Estimated by a model fitted to DFT

1. c-Si, Be substituting for Si and Cr at an interstitial site on neighbouring sites: ML-predicted HSE06 binding energy (positive if they attract) (Fermi level at mid-gap) 1.13 eV
2. β-Ga2O3, complex of Sb in place of one Ga atom and Y in place of one Ga atom: estimated HSE06 binding energy for all-neutral constituents 0.1 eV